Surrogate-model predictions

* film of BaAgSb(101̄2) (P6₃/mmc) on YCuS₂(100) (Pnma): ML-estimated r2SCAN+rVV10 work of separation 0.6 J m-2
* film of CdBr₂(0001) (P6₃mc) on SnF₄(001) (I4/mmm): ML-estimated r2SCAN+rVV10 work of separation 0.1 J m-2
* film of ZrRh₃(110) (Pm3̄m) on CaGeN₂(110) (I4̄2d): ML-estimated r2SCAN+rVV10 (remark: this method failed a lab check: work of separation) work of separation 2.8 J m-2
* film of Co(0001) (P6₃/mmc) on ThRh₃(111) (Pm3̄m): ML-estimated r2SCAN+rVV10 work of separation 3.7 J m-2
* film of RbErO₂(0001) (R3̄m) on MnPS₃(001) (C2/m): ML-estimated r2SCAN+rVV10 work of separation 0.3 J m-2
* Pmmn RuB2(001) on P-3m1 BaMg2As2(10-11): ML-estimated r2SCAN+rVV10 (remark: this method failed a lab check: work of separation) work of separation 1.9 J m-2
* film of NiSb(0001) (P6₃/mmc) on Al₄C₃(0001) (R3̄m): ML-estimated r2SCAN+rVV10 (remark: this method failed a lab check: work of separation) work of separation 2.4 J m-2
* film of MoSi₂(110) (I4/mmm) on Al(110) (Fm3̄m): ML-estimated r2SCAN+rVV10 work of separation 2.4 J m-2
* film of Co₂Si(101) (Pnma) on YGe(001) (Cmcm): ML-estimated r2SCAN+rVV10 work of separation 3 J m-2
* film of HfIr₃(110) (Pm3̄m) on ZrMo₂(100) (Fd3̄m): ML-estimated r2SCAN+rVV10 work of separation 5.9 J m-2
* film of Ni₃N(0001) (P6₃22) on ZrB₂(101̄1) (P6/mmm): ML-estimated r2SCAN+rVV10 work of separation 4.5 J m-2
* film of ScAl₃(110) (Pm3̄m) on Sr₂TiO₄(001) (I4/mmm): ML-estimated r2SCAN+rVV10 (remark: this method failed a lab check: work of separation) work of separation 1.8 J m-2
* film of CuAlTe₂(001) (I4̄2d) on SrMg₂As₂(101̄1) (P3̄m1): ML-estimated r2SCAN+rVV10 work of separation 0.4 J m-2
* C2/m Pt3Si(11-1) on P4/nmm BiOI(001): ML-estimated r2SCAN+rVV10 (remark: this method failed a lab check: work of separation) work of separation 0.6 J m-2
* film of BaSnO₃(110) (Pm3̄m) on LaScO₃(001) (Pnma): ML-estimated r2SCAN+rVV10 work of separation 3.2 J m-2
* film of Zr(101̄0) (P6₃/mmc) on Hf₂N₂S(0001) (P3̄m1): ML-estimated r2SCAN+rVV10 (remark: this method failed a lab check: work of separation) work of separation 2.9 J m-2
* film of WC(101̄0) (P6̄m2) on BiCuS₂(001) (Pnma): ML-estimated r2SCAN+rVV10 (remark: this method failed a lab check: work of separation) work of separation 1.3 J m-2
* P63/mmc Nd(0001) on Pm-3n V3Si(110): ML-estimated r2SCAN+rVV10 work of separation 3.4 J m-2
* ZnTiO₃(0001) (ilmenite type) with a Pd(111) overlayer: ML-estimated r2SCAN+rVV10 (remark: this method failed a lab check: a work of adhesion's change between two substrates) work of separation 1.3 J m-2
* film of PtGe₂(110) (Pnnm) on V₂MoO₈(010) (Cmm2): ML-estimated r2SCAN+rVV10 (remark: this method failed a lab check: work of separation) work of separation 1.2 J m-2
* Ca-terminated CaZrO₃(010) (orthorhombic perovskite type) with a Pd(001) overlayer: ML-estimated r2SCAN+rVV10 (remark: this method failed a lab check: a work of adhesion's change between two substrates) work of separation 1.3 J m-2
* Ag(001) on MgCO3(10−14) (calcite structure): ML-estimated r2SCAN+rVV10 (remark: this method failed a lab check: a work of adhesion's change between two substrates) work of separation 0.5 J m-2
* film of YAg(100) (Pm3̄m) on Pt₃Ge₂(100) (Pnma): ML-estimated r2SCAN+rVV10 work of separation 4.8 J m-2
* Pm-3m BaNbO3(100) on I-4 Zr3Te(100): ML-estimated r2SCAN+rVV10 work of separation 2.6 J m-2